LiYMg6 (P-43m, No. 215) by ML-r²SCAN (remark: without LO-TO splitting) -> highest optical phonon frequency at Γ 296 cm-1
Mg2Pb (Pnma, No. 62), (100) face by ML-r²SCAN -> γ_surf 0.53 J m⁻²
Ag2MgSiS4 (Pmn21), S vacancy by ML-r²SCAN+rVV10 with HSE06 band edges (remark: further charges may be stable) -> transition level ε(+1/0) measured from the VBM 0.69 eV
LuBi3O6 (R-3, No. 148), nickel interstitial by an ML model of the study of a defect (r²SCAN, against HSE06's band edges) (remark: further charges may be stable) -> defect formation energy for a midgap Fermi level, minimized over the allowed atomic chemical potentials 1.29 eV